Q: What does ML-DFT (r2SCAN) give for Ba2HfTiAl4O12 [C2/c]?
A: The atomisation energy per atom is 6.59 eV atom⁻¹.